Crystal & Space group & System & Functional & Remark & Result \\
\hline
YCu5 on AlN(000-1) & - & - & ML-r2SCAN with HSE06 band edges & this method failed a lab check & barrier height Φ$_{Bn}$ 2.39 eV \\
Cd$_2$PSb$_3$Sn$_2$ & C2 & (001) facet & ML-DFT (r2SCAN) & - & work function Φ 4.47 eV \\
amorphous In0.9Y0.1O1.5 on Si & - & - & ML-r2SCAN with hybrid band edges & a learned potential made the glass; this method failed a lab check & conduction-band edge of In$_{0.9}$Y$_{0.1}$O$_{1.5}$ above that of Si -1.34 eV \\
AgBiBr$_2$S & Cmc2$_1$ & (110) facet & ML-r2SCAN+rVV10 & - & E$_{surf}$ 0.32 J m⁻² \\
La3CBi & Pm-3m & (210) surface & ML-DFT (r2SCAN) & - & E$_{surf}$ 0.78 J m⁻² \\
amorphous Al$_2$O$_3$ with a MgSi$_3$ overlayer & - & - & ML-DFT (r2SCAN) & a learned potential made the glass & work of separation with slabs frozen at the interface geometry 1.92 J m⁻² \\
C$_3$Mn$_7$Ta$_2$W & C2/m & - & ML-DFT (r2SCAN) & - & shear modulus 115 GPa \\
Re & P63/mmc & dilute Y solute & ML-DFT (r2SCAN) & - & solution enthalpy referenced to the pure solute element 2.71 eV \\
Gd$_7$O$_{12}$ & R$\bar{3}$ & - & ML-hybrid DFT (HSE06) & - & estimated VBM–CBM gap 0.00 eV \\
CaCoGa$_2$ & Cmcm & - & ML-DFT (r2SCAN) & - & bulk modulus B 62 GPa \\
Ge$_{20}$O$_{15}$S$_3$Te$_2$ & Pmmm & - & ML-DFT (r2SCAN) & - & estimated VBM–CBM gap 0.64 eV \\
O$_7$Sc$_3$Ta & Cmcm & - & ML-r2SCAN+U & - & low-frequency dielectric constant 53.1 \\
BaHf0.75Ti0.25O3/Sr0.5Pb0.5ZrO3 on PrScO3(001) & - & - & an ML model of a dielectric-dependent hybrid+SOC & this method failed a lab check & valence-band edge of BaHf$_{0.75}$Ti$_{0.25}$O$_3$ above that of Sr$_{0.5}$Pb$_{0.5}$ZrO$_3$ -1.14 eV \\
3C-SiC(110) covered by Ti$_3$Cu$_4$ & - & - & ML-r2SCAN with HSE06 band edges & this method failed a lab check & barrier height Φ$_{Bn}$ 0.30 eV \\
melt-quenched amorphous Ti$_{0.55}$Ta$_{0.41}$Ge$_{0.04}$O$_{2.205}$ & - & - & ML-r2SCAN with HSE06's shift & a learned potential made the glass; this method failed a lab check & estimated Tauc band gap 4.21 eV \\
amorphous Ge39Te30Se31 & - & - & ML-r2SCAN+rVV10 & a learned potential made the glass & formation energy -0.05 eV atom⁻¹ \\
BaPd$_2$Se$_3$ & P4$_1$2$_1$2 & (100) facet, from the bulk band edges & ML-r2SCAN+rVV10 & - & E$_{vac}$ − E$_{VBM}$ 4.79 eV \\
tetragonal BaWO$_4$(101)/rhombohedral KHoS$_2$(10$\bar{1}$4) heterojunction & - & - & ML-r2SCAN+rVV10 with HSE06 band edges & 4f levels left out & valence-band edge of BaWO$_4$ above that of KHoS$_2$ -2.75 eV \\
orthorhombic SrSnO$_3$(001)/monoclinic HfS$_3$(001) heterojunction & - & - & ML-r2SCAN+rVV10 with HSE06 band edges & - & valence-band edge of SrSnO$_3$ above that of HfS$_3$ -0.81 eV \\
BaCuGaP$_2$ & Pmc2$_1$ & - & ML-DFT (r2SCAN) & - & ΔH$_f$ -0.74 eV atom⁻¹ \\
YSc3Al4Ni4Pd6 & Pm & - & ML-DFT (r2SCAN) & - & plasma frequency ω$_p$ 3.59 eV \\
melt-quenched amorphous Zn$_{0.11}$Si$_{0.79}$C$_{0.1}$ (2.023 g/cm3) & - & - & ML-r2SCAN+rVV10 & a learned potential made the glass & formation energy 0.33 eV atom⁻¹ \\
GeO$_{12}$Sr$_4$Zr$_3$ & I4mm & (100) facet, from the bulk band edges & ML-DFT (r2SCAN) & - & E$_{vac}$ − E$_{VBM}$ 5.36 eV \\
B$_4$CdHf$_3$ & P$\bar{6}$m2 & - & ML-DFT (r2SCAN) & - & bulk modulus B 170 GPa \\